# Neural-network predictions for known or invented materials

When monoclinic Ge3Ni4Si (P21/m) is calculated with ML-r2SCAN+rVV10, the elastic shear modulus is 76 GPa.

We ran ML-r2SCAN on tetragonal Mn4O12Rh3Ti (P-42m) and found that its elastic shear modulus is 72 GPa.

We ran ML-r2SCAN on monoclinic SbSe2Zr6 (P21/m) and found that its elastic shear modulus is 47.5 GPa.

We ran ML-r2SCAN on monoclinic CuLi2O2 (C2/m) and found that its elastic shear modulus is 51 GPa.

We ran ML-r2SCAN+U on tetragonal Ba2InO6Pu (I4/m) and found that its elastic shear modulus is 58 GPa.

We ran ML-r2SCAN+rVV10 on monoclinic MgSb12Sc5Y15 (C2/m) and found that its elastic shear modulus is 41.6 GPa.

We ran ML-r2SCAN on orthorhombic CoIr2Tc5 (Amm2) and found that its elastic shear modulus is 178 GPa.

We ran ML-r2SCAN+rVV10 on CdPb2Bi2 (I4/mmm) and found that its elastic shear modulus is 10.0 GPa.